## monoclinic Ca2Rh2O5 (001) surface (P21/c, No. 14), from the bulk band edges
ML-hybrid DFT (HSE06) results
ionization energy: 5.12 eV

## monoclinic Cs2BaThS4 (001) surface (P2/m, No. 10), from the bulk band edges
ML-DFT (r2SCAN) results
ionization energy: 2.32 eV